Machine-learning estimates, not calculations

Compound	Symmetry	System	Theory	Result
InGaAs2	P-4m2	Al migration by the interstitial mechanism, ordered zinc-blende, charge +1	estimated r2SCAN	energy barrier for diffusion (excluding formation) 0.94 eV
Si	Fd-3m	migration of interstitial Sc, diamond-cubic, charge +1	estimated r2SCAN	kinetic barrier to long-range diffusion 1.59 eV
Ga2O3	-	vacancy-assisted K on Ga sites (with V_Ga) carrying total charge -5, β-phase	estimated HSE06	migration barrier 2.26 eV
NiSi	Pnma	Ru_Si + V_Si complex, orthorhombic	surrogate r2SCAN	migration barrier 1.9 eV
AlAs	F-43m	S migration by the interstitial mechanism, zinc-blende, charge 0	ML-r2SCAN	migration energy 1.06 eV
Ge	Fd-3m	P on Ge moving with a neighbouring V_Ge with charge -2, diamond-cubic	ML-estimated r2SCAN	hopping barrier for long-range diffusion 1.2 eV
ZnTe	-	Mn in interstitial configuration in charge state +3, zinc-blende	ML-predicted r2SCAN	activation energy for migration 0.85 eV
SiC	-	Si-site Nb with an adjacent Si vacancy in charge state 0, 4H	ML-predicted r2SCAN	migration barrier 5.1 eV
Si3N4	-	Ge atom at an interstitial site [+1], β-phase	ML-HSE06	migration barrier 0.16 eV
YF3	Pnma	Au(i) in the +1 charge state, orthorhombic	ML-predicted r2SCAN	hopping barrier for long-range diffusion 1.11 eV
Y3Al5O12	Ia-3d	As_i in charge state -1, garnet	estimated r2SCAN	long-range migration barrier 0.71 eV
SiO2	-	+1 state of the interstitial Hf atom, α-quartz	ML-predicted HSE06	rate-limiting migration barrier 0.71 eV
TiO2	-	Ca_Ti-V_Ti pair in the -6 charge state, anatase	ML-estimated r2SCAN	migration barrier 2.13 eV
litharge-type SnO	-	K interstitial, q = +1	ML-r2SCAN	rate-limiting migration barrier 0.53 eV
ZrO2	-	S_int with charge 0, tetragonal	surrogate HSE06	rate-limiting migration barrier 0.97 eV
MgO	Fm-3m	interstitial Cr diffusion, rock-salt, charge +2	surrogate HSE06	migration energy 0.69 eV
Al2O3	C2/m	interstitially diffusing Te with charge +6, θ-phase	estimated r2SCAN	migration energy 3.11 eV
In2O3	Ia-3	interstitial H atom carrying total charge -1, bixbyite	estimated HSE06	diffusion barrier 1.31 eV
ZrSiO4	-	Ga(i), q = +3, zircon-type	surrogate r2SCAN	energy barrier for diffusion (excluding formation) 0.31 eV
wurtzite GaN	-	O interstitial in the +2 charge state	ML-r2SCAN	migration barrier 1.95 eV
Hf0.5Zr0.5O2 in hafnia's polar orthorhombic form, with Hf and Zr in alternate (001) planes	-	interstitially diffusing Ca, q = +2	surrogate r2SCAN	migration barrier 2.01 eV
BeO	P63mc	vacancy-assisted As on Be sites (with V_Be) in the +1 charge state, wurtzite	surrogate HSE06	migration barrier 3.17 eV
ZnS	F-43m	F migration by the vacancy mechanism, zinc-blende, on S's site, paired with a vacancy of S, charge +1	ML-HSE06	rate-limiting migration barrier 2.54 eV
HfO2	P21/c	Fe migration by the interstitial mechanism, monoclinic, charge +4	ML-estimated HSE06	hopping barrier for long-range diffusion 3.07 eV
TiSi2	-	Mo(Si) diffusing via V(Si), C54	ML-estimated r2SCAN	kinetic barrier to long-range diffusion 1.7 eV
CoSi2	Fm-3m	vacancy-mediated bromine diffusion, fluorite-type, on Co's site, paired with a vacancy of Co	ML-r2SCAN	migration barrier 2.86 eV
HfSiO4	I41/amd	S_O bound to a nearest-neighbour O vacancy [-2], zircon-type	estimated r2SCAN	migration barrier 4.44 eV
Nb	-	Bi(Nb) diffusing via V(Nb), bcc	ML-predicted r2SCAN	migration barrier 1.21 eV
Ni	Fm-3m	Y migration by the vacancy mechanism, fcc, on Ni's site, paired with a vacancy of Ni	ML-r2SCAN	migration energy 1.57 eV
zinc-blende GaP	-	As_P + V_P complex carrying total charge -1	ML-HSE06	hopping barrier for long-range diffusion 2.75 eV
SrTiO3	-	interstitial H atom carrying total charge -1, tetragonal	ML-estimated HSE06	rate-limiting migration barrier 1.09 eV
InP	F-43m	-1 state of mobile interstitial N, zinc-blende	estimated HSE06	long-range migration barrier 1.69 eV